Surrogate-model predictions

ML-estimated HSE06 run on 3C-SiC, B_Si substitutional defect and Sb occupying one Si site on neighbouring sites finished: binding energy (positive if they attract) (B_Si(-1) + Sb_Si(+1) → B_Si–Sb_Si(0)) = 0.62 eV
ML-predicted HSE06 run on baddeleyite-type HfO2, first-neighbour pair formed by a single Na interstitial and B on the Hf sublattice finished: energy gain upon B_Hf(-2) + Na_i(+1) → B_Hf–Na_i(-1) = 1.77 eV